Rough figures, taken from calculations and perturbed at random

We ran approximate HSE06 hybrid DFT on Ti incorporated on the Si sublattice neighboring F incorporated on the C sublattice (TiSi–FC) in 4H-SiC [P63mc, hexagonal] and found that its pairing energy (isolated defects minus complex) for Fermi level at the conduction band minimum is 2.19 eV.
We ran approximate HSE06 hybrid DFT on Cl on O's site next to Mg on Al's site in alpha-Al2O3 [R-3c] and found that its pairing energy (isolated defects minus complex) for neutral pair from neutral constituents is 8.19 eV.
We ran approximate HSE06 hybrid DFT on N incorporated on the O sublattice neighboring Al incorporated on the Hf sublattice (NO–AlHf) in ordered Hf0.5Zr0.5O2 [Pc, monoclinic] (ordered alloy) and found that its transition level ε(+3/+1) measured from the VBM is 1.73 eV.
When Nb incorporated on the Hf sublattice neighboring Al incorporated on the Hf sublattice (NbHf–AlHf) in monoclinic HfO2 is calculated with approximate HSE06 hybrid DFT, the pairing energy (isolated defects minus complex) for (Al_Hf–Nb_Hf)^{0} formed from Al_Hf^{-1} + Nb_Hf^{+1} is 0.54 eV.